Estimated by a model fitted to DFT

4H-SiC, Mn on interstitial sites in the +2 charge state | ML-predicted r2SCAN | migration enthalpy: 2.8 eV